Surrogate-model predictions for real and hypothetical materials (not first-principles results)

Within an ML model of the study of adsorption in HSE06 (starting from r²SCAN's structures), the (122) surface plane of YHoSe3 [P-1, triclinic] is found to have a HSE06 adsorption energy of CO of -0.53 eV. The (10-1) surface plane of CsNa2P11 [P2_1, monoclinic] was studied in an ML model of the study of adsorption in HSE06 (starting from r²SCAN's structures), where its energy of oxygen adsorption with the Heyd–Scuseria–Ernzerhof (HSE06) functional equals 0.77 eV. Within an ML model of the study of adsorption in HSE06+D4 (starting from r²SCAN's structures), the (001) surface plane of TiMn2Co5 [I4/mmm, tetragonal] is found to have a HSE06-D4 E_ad of H of -0.82 eV. Within an ML model of the study of adsorption in HSE06+D4 (starting from r²SCAN's structures), the (112) surface of K2HgBi3OsRu2 [I-4m2] is found to have a HSE06-D4 adsorption energy of CO of -2.35 eV. Within ML-r2SCAN meta-GGA, the (013) surface plane of VCd2 [Immm, orthorhombic] is found to have an adsorption energy E_ads of H at the r2SCAN level of -0.36 eV. Within an ML model of the study of adsorption in HSE06 (starting from r²SCAN's structures), the (0001) surface plane of C6Sn2O [P-3m1, trigonal] is found to have an energy of nitrogen adsorption with the Heyd–Scuseria–Ernzerhof (HSE06) functional of 2.21 eV. The (10-10) surface plane of FeIn2Ba6 [P-62m, hexagonal] was studied in ML-r2SCAN meta-GGA, where its adsorption energy E_ads of F at the r2SCAN level equals -3.00 eV. The (01-14) surface of LaHf2Mg6Zr3N12 [P-3m1] was studied in ML-r2SCAN meta-GGA, where its OH adsorption energy (r2SCAN) equals -0.68 eV. Within ML-RPBE, the (100) surface plane of NaLiRh5Pt5In20 [Cm, monoclinic] is found to have a RPBE-calculated oxygen adsorption energy ΔE_O* of 0.29 eV. The (10-14) surface plane of Hf2ON [R-3m, rhombohedral] was studied in an ML model of the study of adsorption in HSE06 (starting from r²SCAN's structures), where its energy of fluorine adsorption with the Heyd–Scuseria–Ernzerhof (HSE06) functional equals -2.31 eV. Within an ML model of the study of adsorption in HSE06 (starting from r²SCAN's structures), the (111) surface of TaNbW2 [Fm-3m] is found to have an energy of hydrogen adsorption with the Heyd–Scuseria–Ernzerhof (HSE06) functional of -1.05 eV. Within ML-r2SCAN meta-GGA, the (20-23) surface of Sc2AlInAg2 [P63/mmc] is found to have a H2O adsorption energy (r2SCAN) of -0.99 eV. The (131) surface plane of MgNb2C3 [C2/m, monoclinic] was studied in ML-RPBE, where its RPBE-calculated hydrogen adsorption energy ΔE_H* equals -0.63 eV. The (31-2) surface of Sr4CaO5 [C2/m] was studied in an ML model of the study of adsorption in HSE06+D4 (starting from r²SCAN+rVV10's structures), where its HSE06-D4 E_ad of S equals 0.05 eV. The (130) surface plane of SrPd3Ga2 [C2/m, monoclinic] was studied in an ML model of the study of adsorption in HSE06+D4 (starting from r²SCAN's structures), where its HSE06-D4 E_ad of S equals -1.91 eV. The (21-30) surface plane of BiGaTeO6 [P-31c, trigonal] was studied in ML-r2SCAN meta-GGA, where its H2O adsorption energy (r2SCAN) equals -1.04 eV. Within an ML model of the study of adsorption in HSE06 (starting from r²SCAN's structures), the (11-20) surface plane of Nb3PTe3 [P6_3/m, hexagonal] is found to have an energy of hydrogen adsorption with the Heyd–Scuseria–Ernzerhof (HSE06) functional of -0.57 eV. The (11-20) surface plane of Th14Si7MoIr14Pd2 [R3, rhombohedral] was studied in an ML model of the study of adsorption in HSE06+D4 (starting from r²SCAN's structures), where its HSE06-D4 E_ad of S equals -3.08 eV. Within ML-RPBE, the (110) surface plane of PdAlGe [F-43m, cubic] is found to have a RPBE-calculated carbon adsorption energy ΔE_C* of 3.41 eV. The (10-12) surface plane of Er3As2S [P-3m1, trigonal] was studied in ML-RPBE, where its RPBE-calculated sulfur adsorption energy ΔE_S* equals -1.00 eV. Within ML-RPBE, the (001) surface plane of RhPd2Ga2 [I4/mmm, tetragonal] is found to have a ΔE_CH3* (RPBE) of 0.99 eV. Within ML-RPBE, the (210) surface plane of fcc Ta is found to have a RPBE-calculated oxygen adsorption energy ΔE_O* of -2.46 eV. Within ML-r2SCAN meta-GGA, the (001) surface plane of Mo5NiSi2 [P-4m2, tetragonal] is found to have an adsorption energy E_ads of Cl at the r2SCAN level of -2.10 eV. Within ML-RPBE, the (001) surface plane of Nb14WMn [P4/mmm, tetragonal] is found to have a RPBE-calculated hydrogen adsorption energy ΔE_H* of -0.71 eV. Within ML-RPBE, the (21-31) surface of Y3LaO6 [R-3] is found to have a RPBE-calculated hydrogen adsorption energy ΔE_H* of 0.00 eV. Within an ML model of the study of adsorption in HSE06+D4 (starting from r²SCAN's structures), the (11-21) surface plane of C40 NbGe2 is found to have a HSE06-D4 adsorption energy of CO of -1.73 eV. The (100) surface plane of Th2Ti3Se4 [P2_1/c, monoclinic] was studied in ML-RPBE, where its RPBE-calculated hydrogen adsorption energy ΔE_H* equals -0.82 eV. The (0001) surface plane of CaCdTi2O6 [R-3, rhombohedral] was studied in an ML model of the study of adsorption in HSE06+D4 (starting from r²SCAN's structures), where its HSE06-D4 E_ad of H equals 0.55 eV. The (011) surface plane of Y2BiGaO7 [Imma, orthorhombic] was studied in ML-RPBE, where its RPBE-calculated hydrogen adsorption energy ΔE_H* equals -2.03 eV. Within ML-RPBE, the (151) surface of ZrZn2Ge2 [Cmcm] is found to have a RPBE-calculated oxygen adsorption energy ΔE_O* of -0.51 eV. The (010) surface plane of Ni2Nb2O7 [P2_1/c, monoclinic] was studied in ML-RPBE, where its RPBE-calculated hydrogen adsorption energy ΔE_H* equals 0.23 eV. Within ML-BEEF-vdW, on RPBE's structures, the (010) surface plane of GaAlO3 [C2/m, monoclinic] is found to have an energy of adsorption E_ad of nitrogen at the BEEF-vdW level of 2.28 eV.